Properties predicted by machine learning:

Compound; Symmetry; Functional; Result
AsLa2Rh4Sb3; P-4m2; ML-r2SCAN, quasi-harmonic to first order; r²SCAN orientation-averaged coefficient of linear thermal expansion at 300 K 11 ×10⁻⁶ K⁻¹
AlTe; P63/mmc; ML-r2SCAN+rVV10; direction-averaged coefficient of linear thermal expansion (CLTE) at 300 K 9 ×10⁻⁶ K⁻¹
Ge2Ni4Y; P42/mnm; ML-r2SCAN, quasi-harmonic to first order; r²SCAN orientation-averaged coefficient of linear thermal expansion at 300 K 12 ×10⁻⁶ K⁻¹
Au2FeSn3; Pmma; ML-r2SCAN, quasi-harmonic to first order; r²SCAN orientation-averaged coefficient of linear thermal expansion at 300 K 17 ×10⁻⁶ K⁻¹